the orthorhombic AlTaO4(010)/fcc Cu(110) interface was studied in ML-r2SCAN+rVV10 (remark: this method failed a lab check), where its work of interfacial separation equals 1.35 J m⁻².
Within ML-r2SCAN+rVV10, Cmc21 Zn2PN3(100) on Fm-3m Li2Te(111) (remark: this method failed a lab check) is found to have a work of interfacial separation of 0.80 J m⁻².